Estimates, from a fitted model

For each compound: ML-estimated band gap [eV]; ML-estimated formation enthalpy [eV per atom]
Cs₂Al₀.₁I₅.₉₇Pb₀.₉ is 1.62 -1.1
Cs4SiHg12Te14Se2 is 0.93 -0.42
BaZr₀.₄₈In₀.₅₂O₂.₉ is 4.35 -3.1
BaNb₀.₄Ta₁.₆V₂O₁₁ is 2.34 -2.9
Cu₁.₀₃Bi₀.₉₇O is 0.83 -0.59
MgS₂Zn (Pmc2₁, no. 26) is 4.21 -1.4
Zn₀.₉₄Fe₀.₀₆F₂ is 6.65 -2.6
Al₄Si₃ is 0.95 -0.04